Machine-learning estimates, not calculations

We ran estimated r2SCAN+rVV10 on La(111)/Ni2Si(210) (Co2Si structure) (remark: this method has passed no lab check, and failed one on pairs that react) and found that its W_sep is 3 J m⁻².

We ran estimated r2SCAN+rVV10 on tetragonal BaNb7O9(001) deposited on fcc Pt(111) and found that its W_sep is 2.31 J m⁻².

When orthorhombic TiGe2(111) deposited on MAX-phase Ti2GaN(0001) is calculated with estimated r2SCAN+rVV10, the W_sep is 3.8 J m⁻².

When cubic CdSe(110) deposited on rhombohedral InF3(10-14) is calculated with estimated r2SCAN+rVV10, the W_sep is 0.88 J m⁻².